Machine-learning estimates (not simulated directly).

At the ML-r2SCAN level, H in the Ir matrix (T = 600 K) shows a free energy of segregation to grain boundaries of -0.6 eV.
At the ML-r2SCAN level, Sr in the Cu matrix (T = 850 K) shows a free energy of segregation to grain boundaries of -1.9 eV.
At the ML-r2SCAN level, Au in the Ni matrix (T = 850 K) shows a free energy of segregation to grain boundaries of -0.6 eV.
At the ML-r2SCAN level, Ga in Cu at 750 K shows a free energy of segregation to grain boundaries of -0.2 eV.
According to ML-r2SCAN, Sb in the W matrix (T = 600 K) has a free energy of segregation to grain boundaries of -1.8 eV.
According to ML-r2SCAN, Sb in Co at 550 K has a free energy of segregation to grain boundaries of -0.7 eV.
According to ML-r2SCAN, Au in the Ir matrix (T = 550 K) has a free energy of segregation to grain boundaries of -0.7 eV.
At the ML-r2SCAN level, Ge in the Co matrix (T = 650 K) shows a free energy of segregation to grain boundaries of -0.3 eV.
At the ML-r2SCAN level, N in the Mo matrix (T = 600 K) shows a free energy of segregation to grain boundaries of -2.1 eV.
At the ML-r2SCAN level, F in the Au matrix (T = 900 K) shows a free energy of segregation to grain boundaries of -0.4 eV.
At the ML-r2SCAN level, Zr in Al at 650 K shows a free energy of segregation to grain boundaries of -0.4 eV.
According to ML-r2SCAN, Sr in Mo at 900 K has a free energy of segregation to grain boundaries of -2.2 eV.